# Learned estimates of DFT results for materials that may not exist (not calculations)

Calculations on Ti<sub>9</sub>Nb<sub>15</sub>P<sub>12</sub>Ru<sub>15</sub>W (Pm) with ML-r²SCAN yield a formation energy from the elements of -0.85 eV per atom.